Machine-learning estimates, not calculations

Within surrogate r2SCAN+rVV10, NbB₂(0001) deposited on Mg₂Sn(111) (remark: this method failed a lab check: work of separation) is found to have an interface separation energy of 2.21 J/m2.
Within surrogate r2SCAN+rVV10, Nb₃Au(111) deposited on PdCu₃(100) is found to have an interface separation energy of 3.64 J/m2.
LiPb(11-20) deposited on FeRh(110) was studied in surrogate r2SCAN+rVV10, where its interface separation energy equals 2.08 J/m2.
Within surrogate r2SCAN+rVV10, SrTl(100) deposited on BiInO₃(110) (remark: this method failed a lab check: work of separation) is found to have an interface separation energy of 1.76 J/m2.
Ti₃AlC(111) deposited on Ca₃VN₃(010) was studied in surrogate r2SCAN+rVV10 (remark: this method failed a lab check: work of separation), where its interface separation energy equals 1.85 J/m2.
Within surrogate r2SCAN+rVV10, NbRu(111) deposited on ScSi(111) is found to have an interface separation energy of 3.46 J/m2.
tetragonal BaTiO₃(110) deposited on cubic C(111) was studied in surrogate r2SCAN+rVV10, where its interface separation energy equals 1.92 J/m2.
Within surrogate r2SCAN+rVV10, F-43m AlP(110) on Pn-3m Ag2O(110) is found to have an interface separation energy of 2.79 J/m2.
a NiAl(110) coating on MoSi-terminated Mo₃Si(001) was studied in surrogate r2SCAN+rVV10 (remark: this method has passed no lab check, and failed one on pairs that react), where its work of interfacial separation per unit area equals 3.52 J/m2.
I4/m Ti5Se4(100) on I4/mmm Ca4P2O(001) was studied in surrogate r2SCAN+rVV10 (remark: this method failed a lab check: work of separation), where its interface separation energy equals 0.4 J/m2.
Within surrogate r2SCAN+rVV10, CuAl(11-2) deposited on Ta₂Se₃(10-1) is found to have an interface separation energy of 0.9 J/m2.
Y₃Ge₄(001) deposited on Er(10-10) was studied in surrogate r2SCAN+rVV10, where its interface separation energy equals 2.74 J/m2.
Within surrogate r2SCAN+rVV10, Al(111) on HfO2(100) (polar orthorhombic hafnia structure) (remark: this method failed a lab check: a work of adhesion's change between two substrates) is found to have a work of interfacial separation per unit area of 1.16 J/m2.
CoGa₃(100) deposited on Sm(0001) was studied in surrogate r2SCAN+rVV10, where its interface separation energy equals 2.9 J/m2.
Within surrogate r2SCAN+rVV10, HfB₁₂(100) deposited on Ca(100) is found to have an interface separation energy of 2.64 J/m2.
Within surrogate r2SCAN+rVV10, Ag(100) deposited on V₈N(100) is found to have an interface separation energy of 3.18 J/m2.
Na₂O(111) deposited on Ag₂MoO₄(111) was studied in surrogate r2SCAN+rVV10, where its interface separation energy equals 0.84 J/m2.
Within surrogate r2SCAN+rVV10, F-43m InP(100) on I4/mmm Ba3In2O6(001) is found to have an interface separation energy of 0.95 J/m2.
Within surrogate r2SCAN+rVV10, Bi(0001) on MoN(10−10) (δ-MoN structure) (remark: this method has passed no lab check, and failed one on pairs that react) is found to have a work of interfacial separation per unit area of 0.75 J/m2.
SrPd₂(110) deposited on Zr₃Si(110) was studied in surrogate r2SCAN+rVV10, where its interface separation energy equals 3.53 J/m2.
Within surrogate r2SCAN+rVV10, P-3m1 SrMg2Bi2(0001) on P63/mmc K3Sb(0001) is found to have an interface separation energy of 0.61 J/m2.
P213 CoSi(110) on P21/c Sr2B2O5(001) was studied in surrogate r2SCAN+rVV10 (remark: this method failed a lab check: work of separation), where its interface separation energy equals 0.82 J/m2.
Fe₃Al₂Si₄(010) deposited on Sn(110) was studied in surrogate r2SCAN+rVV10, where its interface separation energy equals 2.06 J/m2.
Within surrogate r2SCAN+rVV10, HgIn(10-14) deposited on Cu(110) is found to have an interface separation energy of 2.17 J/m2.
Within surrogate r2SCAN+rVV10, a Co(0001) coating on TaN-terminated Ta₂N(11−21) (remark: this method has passed no lab check, and failed one on pairs that react) is found to have a work of interfacial separation per unit area of 4.34 J/m2.
Within surrogate r2SCAN+rVV10, As(0001) deposited on BaMg₂P₂(0001) (remark: this method failed a lab check: work of separation) is found to have an interface separation energy of 0.52 J/m2.
Ru(10-10) deposited on KPrS₂(10-14) was studied in surrogate r2SCAN+rVV10 (remark: this method failed a lab check: work of separation), where its interface separation energy equals 1.85 J/m2.
P6/mmm CoSn(20-21) on Fm-3m Ni(100) was studied in surrogate r2SCAN+rVV10, where its interface separation energy equals 3.53 J/m2.
Within surrogate r2SCAN+rVV10, Ti₃AlC(111) deposited on NbAs(001) is found to have an interface separation energy of 4.63 J/m2.
Within surrogate r2SCAN+rVV10, NdMg₂(111) deposited on OsP₂(001) (remark: this method failed a lab check: work of separation) is found to have an interface separation energy of 3.41 J/m2.
Within surrogate r2SCAN+rVV10, Cd(10-11) deposited on HoTl(110) is found to have an interface separation energy of 1.63 J/m2.
Within surrogate r2SCAN+rVV10, a Ni(111) coating on polar orthorhombic hafnia-structured HfO₂(100) (remark: this method failed a lab check: a work of adhesion's change between two substrates) is found to have a work of interfacial separation per unit area of 1.48 J/m2.